Rough figures, taken from calculations and perturbed at random.

The short answer is that the approximate PBE0 (-/0) CTL above the VBM for a germanium substitutional on yttrium neighboring a hafnium substitutional on yttrium in cubic yttrium(III) oxide (Ia3̄, #206) is about 5.2 eV.
For a boron substitutional on beryllium neighboring a boron substitutional on beryllium in wurtzite beryllia, we find the approximate PBE0 (2-/-) CTL above the VBM to be 8.0 eV.
If approximate dielectric-dependent hybrid + SOC is used for CaSnO₃/CaₓPb₁₋ₓZrO₃ (x = 0.5), strained to CaSnO₃ (001) (remark: this method failed a lab check: barrier for electrons), the resulting conduction band offset (Ca₀.₅Pb₀.₅ZrO₃ relative to CaSnO₃) is 1.16 eV.
According to approximate r²SCAN, the rigid work of separation for crystalline Hf3Tl on amorphous Al2O3 (remark: a learned potential made the glass) equals 3.63 J m⁻².
Property: (3+/4+) CTL above the VBM; system: a nitrogen substitutional on oxygen neighboring a zinc-on-gallium antisite defect in monoclinic InGaZnO₄ (IGZO) (P2/m, #10, an ordered alloy) (remark: the host may rearrange around N_O–Zn_Ga(+4); N_O–Zn_Ga(+4) may not be converged; N_O–Zn_Ga(+3) may not be converged); approximate PBE0 value: about 1.01 eV.
The approximate r²SCAN+rVV10 with HSE06 band edges number for the conduction band offset (PtTeSe relative to HfSeS) of PtTeSe on HfSeS is 0.20 eV.
The approximate HSE result for the segregation energy E_seg from the In₀.₂₅Ga₀.₇₅N interior of F_i at the In₀.₂₅Ga₀.₇₅N/GaN(0001) heterointerface (2.85×10¹⁴ per cm²) is about 0.0 eV.
Within approximate HSE06 + SOC, the conduction band offset (In₀.₃₇₅Al₀.₅₆₂₅Ga₀.₀₆₂₅As₀.₉₃₇₅P₀.₀₆₂₅ relative to InAs₀.₄₃₇₅P₀.₅₆₂₅) for InAs₁₋ₓPₓ (x = 0.5625)/In₀.₃₇₅Al₀.₅₆₂₅Ga₀.₀₆₂₅As₀.₉₃₇₅P₀.₀₆₂₅, strained to InP (001) comes to about 0.57 eV.
The table lists the approximate HSE metastable (-/0) CTL below the CBM for a sodium substitutional on cadmium neighboring a sodium substitutional on cadmium in cubic cadmium telluride (remark: a lower state of Na_Cd–Na_Cd(0) may be missing) as 0.7 eV.
Applied to an aluminum substitutional on hafnium neighboring a fluorine substitutional on oxygen in baddeleyite-type hafnium dioxide (remark: the host may rearrange around Al_Hf–F_O(+2)), approximate HSE gives the (+/2+) CTL above the VBM as about 0.44 eV.
The approximate r²SCAN binding energy of the complex for Li_Mg⁻ + N_O⁰ ⇌ (Li_Mg-N_O)⁻ (> 0 is attractive) for a lithium substitutional on magnesium neighboring a nitrogen substitutional on oxygen in periclase (magnesia) is about -0.3 eV.
Approximate r²SCAN with HSE06 band edges | Ta2AlC on CdTe(110) (remark: this method failed its lab check) | hole barrier height | about 1.4 eV
For a substitutional antimony atom neighboring a substitutional antimony atom in silicon-I, the approximate r²SCAN energy of the lowest-lying structure found with net charge +2 and pair distance 5.45 Å, referenced to the closest pair is -0.37 eV.
We report the approximate HSE binding energy of the complex for neutral pair from neutral constituents (> 0 is attractive) for P on Ge's site next to a vacancy of O in alpha-quartz GeO2 (P3121) (remark: P_Ge–v_O(0) is lower with its parts further apart) as about -0.74 eV.
The approximate HSE prediction for the (2+/4+) CTL below the CBM of N on O's site next to a vacancy of O in cubic Sc2O3 (Ia-3) is 4.28 eV.
